Estimates for ideal, clean interfaces

P63/mmc Ta2AlC(0001) on Pm-3m AuZn(111) by surrogate r2SCAN+rVV10 → work of separation 3.7 J/m²
rhombohedral BaTiF6(10-10) covered by orthorhombic Ni2Ge(100) by surrogate r2SCAN+rVV10 (remark: this method failed a lab check: work of separation) → work of separation 0.53 J/m²
tetragonal Ga2Te5(100) covered by rhombohedral Ti5Al2C3(0001) by surrogate r2SCAN+rVV10 (remark: this method failed a lab check: work of separation) → work of separation 2.83 J/m²
hexagonal Pt2B(10-10) covered by cubic Rh(111) by surrogate r2SCAN+rVV10 → work of separation 4.14 J/m²
Cmcm LaRh(001) on I-42d CuInSe2(110) by surrogate r2SCAN+rVV10 (remark: this method failed a lab check: work of separation) → work of separation 1.86 J/m²
tetragonal PtS(101) covered by hexagonal V2AlC(0001) by surrogate r2SCAN+rVV10 (remark: this method failed a lab check: work of separation) → work of separation 3.71 J/m²
trigonal BaMg2As2(0001) covered by orthorhombic Ca3Ti2O7(100) by surrogate r2SCAN+rVV10 → work of separation 1.37 J/m²
tetragonal La2BiO2(101) covered by hexagonal Ru(0001) by surrogate r2SCAN+rVV10 → work of separation 2.21 J/m²